Estimated by a model fitted to DFT

[ML-predicted r2SCAN+rVV10] Fm-3m Cu (100) on top of Cmc21 SrBi2Ta2O9 (100) (remark: this method failed a lab check: work of separation): work of separation (WoS) = 1.3 J m⁻²
[ML-predicted r2SCAN+rVV10] Cmcm Zr3AlN (021) on top of R-3m LiPb (11-20): work of separation (WoS) = 1.9 J m⁻²
[ML-predicted r2SCAN+rVV10] I41md TaAs (001) on top of Fm-3m BaS (100) (remark: this method failed a lab check: work of separation): work of separation (WoS) = 1.2 J m⁻²
[ML-predicted r2SCAN+rVV10] Fd-3m Ti2C (110) on top of I-42m Cu2ZnGeSe4 (101) (remark: this method failed a lab check: work of separation): work of separation (WoS) = 3.6 J m⁻²
[ML-predicted r2SCAN+rVV10] Pnma GdAlO3(100) on Pnma CaTiO3(100): work of separation (WoS) = 3.2 J m⁻²
[ML-predicted r2SCAN+rVV10] P63/mmc Zr (0001) on top of P-3m1 ZrS2 (0001) (remark: this method failed a lab check: work of separation): work of separation (WoS) = 2.4 J m⁻²
[ML-predicted r2SCAN+rVV10] P63/mmc Zr (10-11) on top of Cmcm ScGe (001): work of separation (WoS) = 2.7 J m⁻²
[ML-predicted r2SCAN+rVV10] P4/mmm NbRu (101) on top of P-3m1 PtSe2 (0001): work of separation (WoS) = 2 J m⁻²
[ML-predicted r2SCAN+rVV10] Pnnm CrB4 (001) on top of R-3c TeO3 (01-12) (remark: this method failed a lab check: work of separation): work of separation (WoS) = 4.1 J m⁻²
[ML-predicted r2SCAN+rVV10] P-6m2 NbN (10-10) on top of Fm-3m KF (100) (remark: this method failed a lab check: work of separation): work of separation (WoS) = 0.4 J m⁻²
[ML-predicted r2SCAN+rVV10] Fm-3m HgPo (100) on top of Fm-3m BaTe (100) (remark: this method failed a lab check: work of separation): work of separation (WoS) = 0.6 J m⁻²
[ML-predicted r2SCAN+rVV10] Cmcm TaB (001) on top of Pm-3m SrZrO3 (110) (remark: this method failed a lab check: work of separation): work of separation (WoS) = 2 J m⁻²
[ML-predicted r2SCAN+rVV10] Pnma SrRuO3 (010) on top of P21/c NdS2 (100) (remark: this method failed a lab check: work of separation): work of separation (WoS) = 2.5 J m⁻²
[ML-predicted r2SCAN+rVV10] Im-3m Mo (110) on top of R-3m TlSbTe2 (0001) (remark: this method failed a lab check: work of separation): work of separation (WoS) = 0.9 J m⁻²
[ML-predicted r2SCAN+rVV10] Cmcm ZrSi2 (001) on top of Fm-3m Rh2P (110): work of separation (WoS) = 3.5 J m⁻²
[ML-predicted r2SCAN+rVV10] P4/mmm TiAl (101) on top of P6222 TaGe2 (10-11): work of separation (WoS) = 3.1 J m⁻²
[ML-predicted r2SCAN+rVV10] Pnma SrZnO2(001) on R-3m BaNiF6(11-20): work of separation (WoS) = 1.6 J m⁻²
[ML-predicted r2SCAN+rVV10] RuAl (110)/HfSi (210) (remark: this method has passed no lab check, and failed one on pairs that react): interfacial cleavage energy = 3.8 J m⁻²
[ML-predicted r2SCAN+rVV10] Pmmn RuB2 (110) on top of C2/m Ni3Sn4 (100): work of separation (WoS) = 3.6 J m⁻²
[ML-predicted r2SCAN+rVV10] P6/mmm FeSn (20-21) on top of Pnma Cr3C2 (001): work of separation (WoS) = 3.3 J m⁻²
[ML-predicted r2SCAN+rVV10] Fm-3m NaCl(100) on C2/c Bi2Ti4O11(100): work of separation (WoS) = 0.2 J m⁻²
[ML-predicted r2SCAN+rVV10] Pm-3m NbO (100) on top of Pnma CaH2 (001) (remark: this method failed a lab check: work of separation): work of separation (WoS) = 1.6 J m⁻²
[ML-predicted r2SCAN+rVV10] P63/mmc Os (0001) on top of Pnma ZrPtGe (001): work of separation (WoS) = 4 J m⁻²
[ML-predicted r2SCAN+rVV10] Fm-3m LaH2 (110) on top of F-43m NdPdBi (110) (remark: this method failed a lab check: work of separation): work of separation (WoS) = 1.4 J m⁻²